Q: What does ML-r2SCAN+rVV10 give for amorphous Hf96Bi4 oxynitride with 47% N (remark: a learned potential made the glass)?
A: The Young's modulus (Y) is 161 GPa.